Estimates, from a fitted model

Table. ML-estimated band gap [eV].
CaMg2P2 2.15
Re3Ge9As13 0.64
Al₀.₉In₀.₁As 2.22
Pr(AlS₂)₃ 2.89
CsTiPO5 3.30
Cmcm KZrPS₃ 1.76
AgCr₀.₁Cd₁.₉GaSe₄ 1.46
WO₁.₃₃F₁.₆₇ 1.35
Ca₀.₉Eu₀.₁Fe₂As₂ 0.35
Rb₃Bi₁.₁₈In₀.₈₂Br₉ 2.55
P4/nmm SnS₀.₉₆Se₀.₀₄ 1.05
Sr₃LaSb₃O₁₂ 4.26
Ba₃CaN₂O 1.38
K₆Si₁₀O₂₃ 7.10
H₅ReN₄ 3.50
LiFe₀.₆₆Mn₀.₃₄VO₄ 1.44